Values estimated by a neural network:

At the ML-DFT-r2SCAN level, ZnLu2O4 (Fd-3m, #227) shows a widest phonon gap of 36 cm-1. According to ML-DFT-r2SCAN, NdZnAsO (P4/nmm, #129) has a widest phonon gap of 52 cm-1. At the ML-DFT-r2SCAN level, Sr2Cu3Hg4O4F12 (I4/mmm, #139) shows a widest phonon gap of 26 cm-1. At the ML-DFT-r2SCAN level, Ba2ZnGaO6 (I4/m, #87) shows a widest phonon gap of 104 cm-1. At the ML-r²SCAN+rVV10 level, Ag2MgSiTe4 (I-4, #82) shows a widest phonon gap of 120 cm-1. At the ML-r²SCAN+rVV10 level, NaSrMg4AgP4 (P-1, #2) shows a widest phonon gap of 0 cm-1. According to ML-r²SCAN+rVV10, BTeF (P3m1, #156) has a widest phonon gap of 442 cm-1. According to ML-DFT-r2SCAN, Zn2FeW3 (Cm, #8) has a widest phonon gap of 1 cm-1. According to ML-r²SCAN+U, NbAsO4 (Imma, #74) has a widest phonon gap of 26 cm-1. At the ML-r²SCAN+rVV10 level, BeIn2Te4 (I-4, #82) shows a widest phonon gap of 213 cm-1. At the ML-r²SCAN+rVV10 level, ordered Cs1.5K0.5CuP (Pm, #6) shows a widest phonon gap of 77 cm-1. According to ML-DFT-r2SCAN, CdBeS2 (Pna21, #33) has a widest phonon gap of 102 cm-1. According to ML-r²SCAN+U, RhCrO3 (C2/c) has a widest phonon gap of 27 cm-1. At the ML-DFT-r2SCAN level, CaMo2O5 (Pbcn) shows a widest phonon gap of 18 cm-1. According to ML-DFT-r2SCAN, NaEr(WO4)2 (P21/m, #11) has a widest phonon gap of 36 cm-1. At the ML-r²SCAN+rVV10 level, NiGa2S4 (P-3m1, #164) shows a widest phonon gap of 36 cm-1. At the ML-DFT-r2SCAN level, CaZn2As2 (P-3m1, #164) shows a widest phonon gap of 0 cm-1. At the ML-DFT-r2SCAN level, Ba2TbTaO6 (I4/m, #87) shows a widest phonon gap of 148 cm-1. At the ML-r²SCAN+rVV10 level, KMnAs (P21/c, #14) shows a widest phonon gap of 7 cm-1. At the ML-r²SCAN+rVV10 level, MgZnCd4O6 (P21/c, #14) shows a widest phonon gap of 2 cm-1. At the ML-r²SCAN+U level, K4Mg2Mn3SnO12 (P-1) shows a widest phonon gap of 0 cm-1. According to ML-r²SCAN+rVV10, Cs7Cd3Cl13 (P-1, #2) has a widest phonon gap of 55 cm-1. At the ML-r²SCAN+rVV10 level, SrThP2 (I41/amd) shows a widest phonon gap of 10 cm-1. At the ML-r²SCAN+rVV10 level, CsCeSe2 (R-3m, #166) shows a widest phonon gap of 8 cm-1.